# Predictions of a model fitted to DFT for materials that may not exist (not first-principles results)

[ML-r2SCAN+rVV10 shifted to the HSE06 gap] MgZnSe2 (I-42d): estimated excess of the optical onset over the energy gap = 0.04 eV